Estimated by a model fitted to DFT

When tetragonal WSi2(001) grown on hexagonal CdSe(10-10) is calculated with estimated r²SCAN+rVV10 (remark: this method failed a lab check: work of separation), the work of separation is 1.01 J/m².
When InSe(0001) [P6_3/mmc] grown on β-Zr2N2S(0001) is calculated with estimated r²SCAN+rVV10, the work of separation is 0.29 J/m².
We ran estimated r²SCAN+rVV10 on trigonal Ti2O(01-11) grown on cubic LaB6(111) and found that its work of separation is 2.15 J/m².
When hexagonal MoC(10-10) grown on cubic ScNiSb(110) is calculated with estimated r²SCAN+rVV10 (remark: this method failed a lab check: work of separation), the work of separation is 3.1 J/m².
When P-3m1 Ta2C(01-11) on P21/c Bi2O3(010) is calculated with estimated r²SCAN+rVV10 (remark: this method failed a lab check: work of separation), the work of separation is 1.56 J/m².
When antiperovskite Na3OCl(100) grown on cubic NaF(100) is calculated with estimated r²SCAN+rVV10, the work of separation is 0.76 J/m².
When Pm-3n Nb3Sn(110) on Fd-3m TiW(110) [bcc (110)] is calculated with estimated r²SCAN+rVV10, the work of separation is 4.73 J/m².
When kagome CoSn(10-10) grown on L10 MnPt(110) is calculated with estimated r²SCAN+rVV10, the work of separation is 3.56 J/m².
We ran estimated r²SCAN+rVV10 on fcc Rh(111) grown on cubic TmMg(110) and found that its work of separation is 4.44 J/m².
When Fd-3m NdMg2(110) on R-3m RbLuSe2(10-14) is calculated with estimated r²SCAN+rVV10 (remark: this method failed a lab check: work of separation), the work of separation is 0.84 J/m².
We ran estimated r²SCAN+rVV10 on hexagonal La(0001) grown on rhombohedral MgAl2Se4(0001) (remark: this method failed a lab check: work of separation) and found that its work of separation is 0.82 J/m².
We ran estimated r²SCAN+rVV10 on monoclinic Ag2SiS3(001) grown on orthorhombic BaCl2(100) and found that its work of separation is 0.41 J/m².
When tetragonal WB(112) grown on hexagonal PtSb(10-11) is calculated with estimated r²SCAN+rVV10, the work of separation is 2.65 J/m².
When tetragonal PtS(110) grown on trigonal BaMg2P2(0001) is calculated with estimated r²SCAN+rVV10, the work of separation is 1.91 J/m².
When L12 HfIr3(111) grown on hexagonal perovskite Ba5Ta4O15(0001) is calculated with estimated r²SCAN+rVV10 (remark: this method failed a lab check: work of separation), the work of separation is 1.29 J/m².
We ran estimated r²SCAN+rVV10 on a Pb(111)/BN(110) (zinc blende structure) stack (remark: this method failed its lab check) and found that its work of separation is 0.61 J/m².
When rock-salt LaBi(100) grown on rutile IrO2(110) is calculated with estimated r²SCAN+rVV10, the work of separation is 2.78 J/m².
We ran estimated r²SCAN+rVV10 on cubic MgSe2(100) grown on tetragonal InGaSb2(001) [zincblende (100)] and found that its work of separation is 0.69 J/m².
When tetragonal SnO2(110) grown on tetragonal TeO2(100) is calculated with estimated r²SCAN+rVV10, the work of separation is 0.67 J/m².
When hexagonal Cr2AlC(0001) grown on hexagonal BaAgSb(10-10) is calculated with estimated r²SCAN+rVV10 (remark: this method failed a lab check: work of separation), the work of separation is 1.61 J/m².
When hexagonal Tm(0001) grown on tetragonal RbN3(100) is calculated with estimated r²SCAN+rVV10 (remark: this method failed a lab check: work of separation), the work of separation is 1.39 J/m².
We ran estimated r²SCAN+rVV10 on HfO2(001) [Pbca] grown on cubic SrSe(100) and found that its work of separation is 0.93 J/m².
We ran estimated r²SCAN+rVV10 on tetragonal CdZnTe2(001) [zincblende (100)] grown on cubic Li3Sb(100) and found that its work of separation is 1.49 J/m².
We ran estimated r²SCAN+rVV10 on rhombohedral CaMgC2O6(10-11) grown on cubic BaF2(110) and found that its work of separation is 0.64 J/m².